Task: estimate the ML-r²SCAN result for Ni1 Pd8 Sb2 [Immm].
Answer: interband imaginary permittivity ε″ at 1.5 eV 29.5

Task: estimate the ML-r2SCAN+rVV10 result for As1 Ba2 Bi3 Se4 [P-4m2].
Answer: SOC-corrected formation energy -0.98 eV atom⁻¹

Task: estimate the ML-r2SCAN+rVV10 result for Ge1 S3 Zn1 [C2221].
Answer: ρ 3.60 g/cm^3

Task: estimate the ML-r2SCAN and PBEsol+U result for Ag1 Te4 Th1 Y1 [P21/m].
Answer: integrated intensity of the strongest infrared absorption band 323 km/mol